Compound; Space group; Case; Theory; Remark; Transition level above valence band (0/-1) [eV]
orthorhombic V₂O₅; No. 19; O-site vacancy (v_O); ML-hybrid DFT (HSE06); further charges may be stable; 2.77
BiAuSc2O6; Ibca; Sc on Au's site; ML-r2SCAN with HSE06 band edges; further charges may be stable; 2.11
zircon-type TbPO₄; -; Hf at the Tb position (HfTb); ML-hybrid DFT (HSE06); "further charges may be stable; 4f levels left out"; 7.66
BaMg2P2; P-3m1; Ag on Mg's site; ML-r2SCAN+rVV10 with HSE06 band edges; further charges may be stable; 0.42
rhombohedral BaAl₂O(BO₃)₂; No. 155; Mg at the Al position (MgAl); ML-r2SCAN with HSE06 band edges; further charges may be stable; 2.09
Si3N4; P31c; C on Si's site; ML-r2SCAN with HSE06 band edges; further charges may be stable; 4.49
orthorhombic KLuZnTe₃; No. 63; Te self-interstitial (Teᵢ); ML-r2SCAN with HSE06 band edges; further charges may be stable; 1.49
monoclinic Zn₂As₂O₇; No. 15; Ge at the As position (GeAs); ML-r2SCAN with HSE06 band edges; further charges may be stable; 1.26
orthorhombic CsOH; No. 62; N at the O position (NO); ML-hybrid DFT (HSE06); further charges may be stable; 3.46
Cu2In2Se3S; C2; Cu vacancy; ML-r2SCAN+rVV10 with HSE06 band edges; further charges may be stable; 0.02
orthorhombic ordered MgTe₀.₂₅Se₀.₅S₀.₂₅; No. 31; Mg-site vacancy (VMg); ML-r2SCAN with HSE06 band edges; further charges may be stable; 1.42
Mg2InPN4; Pmn21; C on N's site; ML-hybrid DFT (HSE06); further charges may be stable; 1.88
CsAcSiSe4; P21/m; interstitial Se; ML-hybrid DFT (HSE06); further charges may be stable; 2.08
rhombohedral NaHf₂(AsO₄)₃; No. 167; Se at the As position (SeAs); ML-r2SCAN with HSE06 band edges; further charges may be stable; 3.84
hexagonal SrIn₂P₂; No. 194; Se at the P position (SeP); ML-r2SCAN with HSE06 band edges; further charges may be stable; 1.01
triclinic Ag₂VO₂(AsO₄); No. 2; Sb at the As position (Sb_As); ML-hybrid DFT (HSE06); further charges may be stable; 2.26